# Properties predicted by machine learning for real and hypothetical materials

We ran ML-r2SCAN+rVV10 with HSE06 band edges on the Sc2Si2O7 (110)/Fe (110) interface and found that its electron barrier is 1.82 eV.
When Al3Rb3Cs2Si5B2O20 (Pna21) is calculated with ML-hybrid DFT (HSE06), the predicted band gap is 6.31 eV.
We ran ML-DFT (r2SCAN) on RhBiBa2O6 (P-62m) and found that its shear modulus is 44.7 GPa.
When amorphous Ga0.8Sn0.2O1.6 in contact with Si3Ge is calculated with ML-r2SCAN with hybrid band edges (remark: a learned potential made the glass; this method failed a lab check), the electron barrier is -0.70 eV.